# Neural-network predictions for known or invented materials (not calculations)

1. LuPdGe₃ in I4mm: ML-r²SCAN bulk modulus 100 GPa
2. O₀.₇₁H₀.₂₅N₀.₀₄ glass (1.968 g/cc): ML-r2SCAN+rVV10 (remark: a learned potential made the glass) ΔEf -0.81 eV per atom
3. CsCr₃Co₄Te₄Se₈ in Pm: ML-r²SCAN estimated band gap 0.00 eV
4. Ba₅CdO₆ in C2/m, migration of the Ba vacancy, ion charge: 2, path: the easiest: ML-r2SCAN on a learned potential's paths migration barrier Em 1.13 eV